# Approximate values from a learned model for real and hypothetical materials

ML-r²SCAN predicts that Cr3La2MgSi4 [P-4m2, #115] has an absorptive part ε2 of the interband dielectric function averaged from 800 to 2500 nm of 21.5.

ML-LDA predicts that Pd2Th5 [C2/c, #15] has a net magnetic moment μ of 0.000 μB per atom.

ML-r²SCAN predicts that Ge4La2PdSc [P63/mmc, #194] has an absorptive part of the interband relative permittivity at 3 eV of 14.2.

ML-r²SCAN predicts that Sb2Rh3Ir3 [Pmmm] has a resistivity scaling figure of merit ρλ for the best axis of 14.9 ×10⁻¹⁶ Ω m².

ML-r²SCAN predicts that AgEuSi3 [I4mm, #107] has a mean acoustic wave velocity of 2.88 km s⁻¹.

ML-r²SCAN gives AlLaZn2 [Pnma, #62] an intensity reflection coefficient at 633 nm of 60.8 %.

ML-r2SCAN+rVV10 with HSE06 band edges gives Pnma CaSc2O4(001) on R-3m RbHoO2(10-14) (remark: 4f levels left out) a conduction band lineup (CaSc2O4 measured from RbHoO2) of 0.03 eV.

ML-r²SCAN gives AsHg3Nb3Ti9 [I-4, #82] an absorptive part of the interband relative permittivity at 2 eV of 24.2.

ML-r2SCAN shifted to the HSE06 gap predicts that DyK2O8PW [Ibca, #73] (remark: 4f levels left out) has a predicted absorption onset relative to the band gap of 0.080 eV.

ML-HSE gives Ba2O9Pt3Ra4 [P2/m, #10] a predicted direct band gap with SOC of 2.27 eV.

ML-r²SCAN gives AlMg3Pt2 [R-3m, #166] an energy of the lowest plasmon mode of 14.9 eV.

ML-r²SCAN predicts that GePt2Sc [Fmmm, #69] has a solar-weighted absorptance of an optically thick sample of 46.2 %.

ML-r2SCAN with spin–orbit coupling gives Br4GaPu [C2/m, #12] a r2SCAN gap with SOC of 0.71 eV.

ML-r²SCAN gives CdS23Sm14 [Pnma, #62] (remark: 4f levels left out) an Eg (r2SCAN, no SOC) of 0.58 eV.

ML-r2SCAN+rVV10 shifted to the HSE06 gap gives GeRbSe4Sm [P212121, #19] a nc(589 nm) of 2.52.

ML-r2SCAN shifted to the HSE06 gap gives Hf2N2O [P-3m1, #164] an optical constant n at 589 nm of 2.67.